Rough figures, taken from calculations and perturbed at random.

For B for Ge in the film (site 3, with 5 Ti, 1 Ge and 1 Si as neighbours) at a contact of amorphous Ti0.50(Si,Ge)0.50 on Si0.5Ge0.5, sample 13, the approximate HSE06 (VASP, unrelaxed, k points: 4) shift of the electron barrier is about 0.06 eV.
Checked the approximate r²SCAN+rVV10 with HSE06 band edges electron barrier for cubic LiZn (111) on top of cubic Rb₂SnCl₆ (111) (remark: this method failed a lab check: a barrier's change between two metals on one substrate) and got about -0.5 eV.
Approximate HSE06 binding energy (positive if they attract) (between neutral defects) for a P–F defect pair (P_Si–Fᵢ) in low quartz (silicon(IV) oxide) (remark: P_Si–F_i(0) is lower with its parts further apart; F_i can rearrange into a lower defect): about 5.19 eV.
The value we adopt for the approximate r²SCAN with HSE06 band edges hole barrier of a Pt₇Cu/GaP (100) Schottky junction (remark: this method failed its lab check) is about 0.5 eV.
With the approximate dielectric-dependent hybrid+SOC functional, the electron barrier from the first layer into the second for a Ba₀.₅Sr₀.₅Hf₀.₂₅Sn₀.₇₅O₃/SrSn₀.₇₅Ti₀.₂₅O₃ heterostructure, coherently strained to (001)-oriented SrSn₀.₇₅Ti₀.₂₅O₃ (remark: this method failed a lab check: barrier for electrons) works out to about 0.38 eV.
For Au in the Mo matrix (T = 750 K), the approximate r²SCAN segregation energy at the deepest site is about -1.58 eV.
Result for Mg substituting for Al, Ga or In at the In₀.₅Al₀.₅As/In₀.₅Ga₀.₅As(001) interface (1.44×10¹⁴ per cm²), approximate r²SCAN level, segregation energy (from the interior of In0.5Al0.5As): about -0.03 eV.
Property: segregation energy (from the interior of Si); system: interstitial Br at the Si/Si₀.₇₅Ge₀.₂₅(001) interface (1.66×10¹⁴ per cm²) (remark: the alloy is an ordered stand-in); approximate r²SCAN value: about -0.03 eV.
In this work, the valence band offset (In0.5Ga0.5As less InP) for the interface of In₀.₅Ga₀.₅As grown on (001) InP at the approximate r²SCAN level is 0.4 eV.
The approximate r²SCAN number for the lowest energy found relative to the nearest pair (charge -3, 4.47 Å apart) of a Mg–N defect pair (Mg_Zr–N_O) in monoclinic zirconium(IV) oxide is about -0.28 eV.
Using approximate r²SCAN+rVV10 with HSE06 band edges, we find that the electron barrier for a Pb (111) coating on TiO2-terminated cubic perovskite-type BaTiO₃ (001) is about 0.3 eV.
If you need the electron barrier from the first layer into the second for PbZr0.5Ti0.5O3/K0.5Ag0.5NbO3 on PbSnO3(001) (remark: this method failed a lab check: barrier for electrons), approximate dielectric-dependent hybrid+SOC gives -0.7 eV.
We report the approximate r²SCAN+rVV10 work of separation for cubic CdSe (100) deposited on rock-salt NiO (100) as about 0.65 J/m².
The short answer is that the approximate PBE0 transition level above valence band (0/-1) for Al-site Ga in theta-aluminum(III) oxide (remark: at or just beyond a band edge in HSE06) is 6.98 eV.
